# Properties predicted by machine learning for possibly hypothetical materials (not first-principles results)

With ML-r2SCAN+rVV10, we obtain for a (100)-oriented surface of CdIn$_{2}$Se$_{4}$ (cadmium indium selenide) (space group I-4, tetragonal) an ionisation energy of 6.08 eV.

With ML-r2SCAN+rVV10, we obtain for the (1 2 1) surface of ScAlSe3 (space group Pnma) an ionisation energy of 6.16 eV.

With ML-r2SCAN, we obtain for a (01-12)-oriented surface of Y$_{6}$UO$_{12}$ (yttrium uranium oxide) (space group R-3, rhombohedral) an ionisation energy of 5.13 eV.

With ML-r2SCAN, we obtain for the (02-21) surface of Sr3Li3B3C2S13 (space group P-3m1) an ionisation energy of 5.31 eV.

With ML-r2SCAN+rVV10, we obtain for a (1-11)-oriented surface of ScSeS (space group P-1, triclinic) an ionisation energy of 5.90 eV.

Calculations on a (111)-oriented surface of Ra$_{2}$HF$_{3}$ (space group Pn-3m, cubic) with ML-r2SCAN yield an ionisation energy of 4.56 eV.

With ML-r2SCAN, we obtain for the (110) surface of SrK2Br4 (space group Fddd) an ionisation energy of 6.42 eV.

Calculations on the (011) surface of Sc5Al3Ti3O18 (space group P-1) with ML-r2SCAN yield an ionisation energy of 7.18 eV.

With ML-r2SCAN, we obtain for a (010)-oriented surface of LiSi$_{2}$N$_{3}$ (space group Imm2, orthorhombic) an ionisation energy of 5.56 eV.

Calculations on the (110) surface of Hg4OS3 (space group Pmn21) with ML-r2SCAN+rVV10 yield an ionisation energy of 5.86 eV.

With ML-r2SCAN, we obtain for the (100) surface of NaH2S3 (space group P1) an ionisation energy of 5.39 eV.

With ML-r2SCAN+rVV10, we obtain for the (100) surface of RbScTeSe (space group F-43m) an ionisation energy of 4.17 eV.

Calculations on the (010) surface of LiGd2CuS4 (space group Cmcm) with ML-r2SCAN yield an ionisation energy of 4.83 eV.

With ML-PBEsol, we obtain for the (001) surface of NaTlS (space group Pnma) an ionisation energy of 3.90 eV.

With ML-r2SCAN, we obtain for a (10-10)-oriented surface of La$_{3}$FeGaS$_{7}$ (lanthanum iron gallium sulfide) (space group P6$_{3}$, hexagonal) an ionisation energy of 4.69 eV.

Calculations on a (111)-oriented surface of ThTe$_{4}$ (thorium telluride) (space group P4/mcc, tetragonal) with ML-r2SCAN+rVV10 yield an ionisation energy of 4.94 eV.